These calculated values have been blurred a little, so none is exact.

Based on approximate r2SCAN, the E(dopant in Al₀.₂₅Ga₀.₇₅As) − E(dopant in GaAs) for Cd in place of Al or Ga at the interface of Al0.25Ga0.75As on GaAs(001) (1.56×10¹⁴ per cm²) is estimated at about -0.04 eV.
For phosphorene on BiOBr, the barrier height for electrons going from the bottom layer to the top layer at the approximate r²SCAN+rVV10 with HSE06 band edges level of theory is 1.25 eV.
Density functional theory with approximate HSE06+SOC puts the change in electron Schottky barrier height for Ga for Ge in plane 5 (site 3, with 3 Ge and 1 Si as neighbours) at a contact of amorphous Ti0.50(Si,Ge)0.50 on Si0.5Ge0.5, sample 9 at 1.05 eV.
Approximate HSE06+SOC segregation energy relative to the bulk for the P-doped a-Co₀.₅₀Si₀.₅₀/Si contact (sample 2, dopant on Si site 1 in the film, coordination 1 Co + 4 Si): -0.97 eV.
Within the approximate r²SCAN+rVV10 with HSE06 band edges approximation, the barrier height for holes going from the film to the substrate for P-4m2 HgCdTe2(100) [zincblende (110)] on P21/m V2O5(001) takes the value 2.3 eV.
This section concerns P-4m2 Si3Ge(110) [diamond structure (100)] on Fm-3m Li2Te(111), whose barrier height for holes going from the film to the substrate in approximate r²SCAN+rVV10 with HSE06 band edges is about 0.9 eV.
Result for rhombohedral Th₃N₄(011̄5) on top of cubic LaAlO₃(110), approximate r²SCAN+rVV10 with HSE06 band edges level, barrier height for electrons going from the substrate to the film: 0.10 eV.
The approximate HSE06 functional places the pairing energy for neutral defects (positive = bound) for the Hf-O pair (Hf_Si–Oᵢ) in alpha-quartz silicon dioxide at 0.4 eV.
For the Si/amorphous Pt₀.₅₀Si₀.₅₀ interface (sample 3) with P in place of Si at site 1 of layer 1 (neighboring atoms: 2 Pt and 2 Si), the change in electron Schottky barrier height at the approximate r²SCAN (VASP, unrelaxed) level of theory is -0.10 eV.
Going by approximate r²SCAN with HSE06 band edges, the n-type barrier height for CdS(0001) covered by Ir₂Si (remark: this method failed its lab check) should be about 0.2 eV.
